- TbNi10P2 [P4/nmm]: ML-DFT-r2SCAN interband ε2 (1.5 eV) 29.2